Estimates, from a fitted model

For each compound: ML-estimated Young's modulus [GPa]; ML-estimated formation enthalpy [eV per atom]; ML-estimated Debye θ [kelvin]; ML-estimated polycrystalline bulk modulus [GPa]
Zr0.0378Sc0.9082Fe3.934Al8 = 199 -0.39 553 126
Ag3Ge = 82 0.03 223 98
H7AgF6N4 = 16.9 -0.78 236 15.8
AlFe2Cu2 = 145 -0.08 373 125
Nb0.3Co2.7 (P63/mmc, #194) = 229 -0.09 442 190
Ti2V8O9N = 243 -2.29 603 188
La0.7Ho2.3NbO7 = 194 -3.65 435 138
Fe2Ge2O7 = 149 -1.80 502 122
LaPCo2S = 157 -1.15 389 110
Sr3Si2 = 56 -0.48 259 38.3
Ta2AlN (P63/mmc, #194) = 283 -0.77 384 233
Dy12Fe2Sb5 = 90 -0.78 214 64
Hf0.75Nb0.25C0.964 = 478 -1.03 589 255
Li2V8C9N = 335 -0.53 772 212
Sc0.36V0.64Si = 245 -0.66 598 139
Ta0.405Nb0.135Fe0.3Al0.16 = 252 -0.23 351 213